Estimates, from a fitted model

Columns: ML-estimated elastic constant C11 [GPa]; ML-estimated volume per atom V₀ [Å³]; ML-estimated formation enthalpy per atom [eV per atom]; ML-estimated bulk modulus [GPa]; ML-estimated thermal conductivity [W/(m K)]
Mn3O12Si3Y2, 221 11.71 -3.10 133 3.0
MnPPr, 150 19.77 -1.13 81 3.4
F10Ge2Mn, 43.2 14.44 -2.67 23.4 1.8
KO2Tb, 196 16.37 -3.04 85 4.7
ordered Cs0.5K0.5Cl, 37.9 34.9 -2.28 17.1 1.4